Estimates, from a fitted model

Columns: ML-estimated stiffness coefficient C44 [GPa]; ML-estimated formation enthalpy [eV/atom]
Ni₃Si₀.₇Ge₀.₃: 120, -0.41
Eu₀.₇₅Pr₀.₂₅BiO₃.₁₅: 44.9, -2.46
Rb₂Se₂ (space group P-62m, no. 189): 8.5, -1.09
Fe₀.₆₆₀₁Co₀.₂₈₂₉O: 49.6, -1.47